Pnma BaSi2O5(100) on Fm-3m Te(100) by ML-r2SCAN+rVV10 with HSE06 band edges → VBO (film relative to the substrate) -1.62 eV
Fm-3m LiBr(100) on Fm-3m RbF(100) by ML-r2SCAN+rVV10 with HSE06 band edges → VBO (film relative to the substrate) 1.90 eV
monoclinic La2Si2O7 (011) on cubic BeSe (110), fit 2 by ML-r2SCAN+rVV10 with HSE06 band edges → VBO (film relative to the substrate) -1.17 eV
cubic TlBr (110) on pyrite-type RuSe2 (100) by ML-r2SCAN+rVV10 with HSE06 band edges → VBO (film relative to the substrate) -0.52 eV
PbFCl-type LaSF (001) on cubic Ge (110), fit 2 by ML-r2SCAN+rVV10 with HSE06 band edges → VBO (film relative to the substrate) -2.68 eV
tetragonal Ba2CaWO6 (001) on tetragonal Ba2OTe (001) by ML-r2SCAN+rVV10 with HSE06 band edges → VBO (film relative to the substrate) -2.07 eV
trigonal SrSb2O6 (11-20) on rhombohedral Cs2O (10-14) by ML-r2SCAN+rVV10 with HSE06 band edges → VBO (film relative to the substrate) -3.25 eV
wurtz-stannite Cu2ZnSiS4 (010) on tetragonal LaOBr (001) by ML-r2SCAN+rVV10 with HSE06 band edges → VBO (film relative to the substrate) 1.93 eV
cubic NaF (100) on cubic MgSe (100) by ML-r2SCAN+rVV10 with HSE06 band edges → VBO (film relative to the substrate) -5.15 eV
hexagonal ZnS (0001)B on rhombohedral BaSnF6 (01-12) by ML-r2SCAN+rVV10 with HSE06 band edges → VBO (film relative to the substrate) 4.61 eV
monoclinic Ga2O3 (100) on cubic Ge (111) by ML-r2SCAN+rVV10 with HSE06 band edges → VBO (film relative to the substrate) -3.62 eV
cubic Lu2Ti2O7 (100) on orthorhombic Sb2Se3 (100) by ML-r2SCAN+rVV10 with HSE06 band edges → VBO (film relative to the substrate) -2.09 eV
tetragonal Ba2OTe (001) on monoclinic ScNbO4 (010) by ML-r2SCAN+rVV10 with HSE06 band edges → VBO (film relative to the substrate) 2.91 eV
Fm-3m CaSe(100) on P63/mmc MoS2(0001) by ML-r2SCAN+rVV10 with HSE06 band edges → VBO (film relative to the substrate) 0.51 eV
cubic BP (110) on cubic SrSe (100) by ML-r2SCAN+rVV10 with HSE06 band edges → VBO (film relative to the substrate) 0.11 eV
ε-GaSe (0001) on β-K2SO4 (100) by ML-r2SCAN+rVV10 with HSE06 band edges → VBO (film relative to the substrate) 1.14 eV
orthorhombic antiperovskite Sr3SiO (010) on hexagonal CdSe (10-10), fit 2 by ML-r2SCAN+rVV10 with HSE06 band edges → VBO (film relative to the substrate) 1.82 eV
cubic RbI (100) on tetragonal SnO (001) by ML-r2SCAN+rVV10 with HSE06 band edges → VBO (film relative to the substrate) -1.89 eV
tetragonal ZnP2 (001) on monoclinic AlNbO4 (110) by ML-r2SCAN+rVV10 with HSE06 band edges → VBO (film relative to the substrate) 3.05 eV
Pm-3m Ca3PN(110) on Pm-3m CsPbF3(100) by ML-r2SCAN+rVV10 with HSE06 band edges → VBO (film relative to the substrate) 1.92 eV
P-3m1 La2O2S(0001) on P-4m2 AlGaAs2(001) [zincblende (100)] by ML-r2SCAN+rVV10 with HSE06 band edges → VBO (film relative to the substrate) -2.00 eV
P63/mmc MoSe2(0001) on F-43m BP(110) by ML-r2SCAN+rVV10 with HSE06 band edges → VBO (film relative to the substrate) 0.51 eV
orthorhombic Bi2GeO5 (100) on rhombohedral YOF (0001) by ML-r2SCAN+rVV10 with HSE06 band edges → VBO (film relative to the substrate) -0.26 eV
rhombohedral NaYS2 (10-14) on tetragonal CdZnTe2 (112) [zincblende (110)] by ML-r2SCAN+rVV10 with HSE06 band edges → VBO (film relative to the substrate) -1.42 eV
Pnma LaScO3(001) on R-3m Bi2Te2Se(0001) by ML-r2SCAN+rVV10 with HSE06 band edges → VBO (film relative to the substrate) -1.32 eV
monoclinic Ga2O3 (100) on cubic C (110) by ML-r2SCAN+rVV10 with HSE06 band edges → VBO (film relative to the substrate) -1.85 eV
monoclinic HfO2 (10-1) on hexagonal MoSe2 (0001) by ML-r2SCAN+rVV10 with HSE06 band edges → VBO (film relative to the substrate) -1.85 eV
hexagonal InGaO3 (0001) on tetragonal HfO2 (101) by ML-r2SCAN+rVV10 with HSE06 band edges → VBO (film relative to the substrate) -0.28 eV
Pnma CaH2(100) on R-3m Ba3P2O8(0001) by ML-r2SCAN+rVV10 with HSE06 band edges → VBO (film relative to the substrate) 0.82 eV
orthorhombic CaMnO3 (100) on antifluorite Na2Te (110) by ML-r2SCAN+rVV10 with HSE06 band edges → VBO (film relative to the substrate) -1.48 eV
zinc-blende AlSb (110) on cubic CoAl2O4 (110) by ML-r2SCAN+rVV10 with HSE06 band edges → VBO (film relative to the substrate) 2.42 eV
tetragonal MgF2 (100) on monoclinic YTaO4 (010) by ML-r2SCAN+rVV10 with HSE06 band edges → VBO (film relative to the substrate) -2.51 eV